Values estimated by a neural network for possibly hypothetical materials.

ML-r2SCAN meta-GGA run on NiZnAl2 intermetallic [#160] finished: ε″ (interband, 2 eV) = 26.9
ML-r2SCAN meta-GGA run on YSc3Hf intermetallic [#2] finished: ε″ (interband, 1 eV) = 32.6
ML-r2SCAN meta-GGA run on Ti4TePd11 [#99] finished: optical absorption per unit volume of a small spherical particle in water between 700 and 1350 nm = 3.49 μm²/μm³
ML-r2SCAN meta-GGA run on Li2CeFe2Si7 (lithium cerium iron silicide) [#225] finished: optical absorption per unit volume of a small spherical particle in water between 700 and 1350 nm = 4.31 μm²/μm³
ML-r2SCAN meta-GGA run on Nb2Pt intermetallic [#136] finished: ε″ (interband, 5 eV) = 11.6
ML-r2SCAN meta-GGA run on Ac4P2TeSe [#10] finished: width of the photon-energy range with hyperbolic dispersion = 0.000 eV
ML-r2SCAN+rVV10 run on Tb4V3Rh3Se15 (terbium vanadium rhodium selenide) [#194] finished: Debye temperature θD = 257 K
ML-r2SCAN+rVV10 run on Ba3YAlS6 [R-3c] finished: energy separation between the two highest valence bands = 0.002 eV